Estimates, from a fitted model

Columns: ML-estimated elastic constant C11 [GPa]; ML-estimated melting point [K]
ZnPb3O4: 70 1117
V0.84Ti0.16: 198 1807
PbMg0.24Nb0.76O3: 150 1428
Se0.98S0.02: 18.5 463
Ba3Li12Yb: 17.8 531
Cs2AgTbCl6: 46.4 970
Tl3AlSn2S7: 36.1 887
Ce0.5Ca0.5: 27.0 1067